Estimated by a model fitted to DFT

surrogate hybrid DFT (HSE06) run on monoclinic hafnia (P21/c), tantalum dopant on a hafnium site next to a tungsten dopant on a hafnium site finished: binding energy (positive if they attract) (Ta_Hf(0) + W_Hf(0) → Ta_Hf–W_Hf(0)) = 0.11 eV